These calculated values have been blurred a little, so none is exact.

When diffusion of O-site C via O vacancies in zircon-type HfSiO4 (q = -2) (remark: At the highest saddle the closed shell isn't the lowest electronic state) is treated with approximate r2SCAN, the migration barrier along [0 1 0] is about 3.91 eV.
As for interstitial Pt diffusion in wurtzite AlN (q = 0), the migration barrier within the (0 0 1) plane with approximate r2SCAN comes out at 0.94 eV.
Entry for In migration by the vacancy mechanism in Cu (Fm-3m, fcc, on Cu's site, paired with a vacancy of Cu): approximate r2SCAN Em (3D) = about 0.6 eV.
Using approximate HSE06, we find that the Em (3D) for Mo migration by the interstitial mechanism in TiO2 (I41/amd, anatase, charge +6) is 3.08 eV.
For the migration barrier within the (0 0 1) plane for interstitial Co diffusion in bulk 2H-WSe2 (q = 0, unpaired electrons: 1) (remark: At the lowest form or the saddle a carrier is only weakly bound, and spreads over much of the supercell), the approximate HSE06 value is 0.5 eV.
Result for interstitial Hf diffusion in diamond-cubic Si (q = +1, unpaired electrons: 3) (remark: If the spin changes on the way, to 1 unpaired electrons, the barrier in r2SCAN could be as low as 2.18 eV; If the spin changes on the way, to 1 unpaired electrons, the barrier in HSE06 could be as low as 2.21 eV), approximate r2SCAN level, Em (3D): about 2.10 eV.
